Estimates, from a fitted model

For each compound: ML-estimated Debye temperature θ_D [K]; ML-estimated compression modulus [GPa]; ML-estimated melting temperature [K]; ML-estimated rigidity [GPa]; ML-estimated coefficient of linear thermal expansion [10⁻⁶/K]
Dy₃Bi₂ is 184 64 2093 32.5 12.6
CeGa₃Ni is 290 90 1294 47.8 14.2
Zr3Au7 is 220 160 1747 50 11.5
ScVIn4 is 255 78 1221 42.8 15.8
tetragonal NaCdP (space group P4/nmm) is 289 45 1139 25.4 23.9
Al₅Pd is 444 100 1079 51 15.4
La₀.₃₃Ni₀.₆₇ is 223 100 1312 28.9 12.6
BaGe2(BO4)2 is 455 78 1516 47.9 8.7
orthorhombic PtIrGa (space group Pnma) is 244 250 1537 73 9.9
V₂Pd is 374 190 1716 66 10.1
Ni₂P₂Se is 336 110 1160 52 12.5
SiAg₂HgSe₄ is 168 47 1050 14.5 6.5
V₄Ga₅ is 452 140 1409 83 11.7
Ni8Sn14Sb11 is 252 90 915 39.9 13.7
Zn2InAgSe4 is 219 53 1333 20.6 7.1
CuCo₂C is 422 200 1245 74 10.7